Approximate values: calculated results with some random noise added.

The approximate r2SCAN+rVV10 with HSE06 band edges conduction band offset ΔE_c (positive if lower in CdPSe3) for a bilayer with InOCl on top of CdPSe3 is about -0.3 eV.
Modelling ZrSe2 on HfNBr with approximate r2SCAN+rVV10 with HSE06 band edges, one finds that the conduction band offset ΔE_c (positive if lower in HfNBr) is about -1.11 eV.
Approximate r2SCAN+rVV10 with HSE06 band edges | a bilayer with In2Se3-tet on top of PtSeTe | conduction band offset ΔE_c (positive if lower in PtSeTe) | about -0.33 eV
[approximate r2SCAN+rVV10 with HSE06 band edges] The conduction band offset ΔE_c (positive if lower in HfS2) for a bilayer with GeH on top of HfS2 (remark: unreliable, as it has next to no gap) is about 1.98 eV.
In approximate r2SCAN+rVV10 with HSE06 band edges, the conduction band offset ΔE_c (positive if lower in PdSe2) associated with WTeS on PdSe2 is -0.2 eV.
This section concerns WSeS on PtTeSe, whose conduction band offset ΔE_c (positive if lower in PtTeSe) in approximate r2SCAN+rVV10 with HSE06 band edges is 0.60 eV.
The approximate r2SCAN+rVV10 with HSE06 band edges result for the conduction band offset ΔE_c (positive if lower in PtSTe) of a bilayer with BiI3 on top of PtSTe is about -0.97 eV.
Entry for a bilayer with WSTe on top of MoSSe: approximate r2SCAN+rVV10 with HSE06 band edges conduction band offset ΔE_c (positive if lower in MoSSe) = about 0.77 eV.
Within approximate r2SCAN+rVV10 with HSE06 band edges, the conduction band offset ΔE_c (positive if lower in SnO) for a bilayer with ScOBr on top of SnO comes to about -1.4 eV.
The value we adopt for the approximate r2SCAN+rVV10 with HSE06 band edges conduction band offset ΔE_c (positive if lower in Mo0.75W0.25Te2) of a bilayer with WSeTe on top of W0.25Mo0.75Te2 is 0.6 eV.
The approximate r2SCAN+rVV10 with HSE06 band edges result for the conduction band offset ΔE_c (positive if lower in Mo0.5W0.5Se2) of a bilayer with BN on top of W0.5Mo0.5Se2 is 2.9 eV.
Within the approximate r2SCAN+rVV10 with HSE06 band edges approximation, the conduction band offset ΔE_c (positive if lower in HfSSe) for Mo0.75W0.25S2 on HfSSe takes the value 0.77 eV.
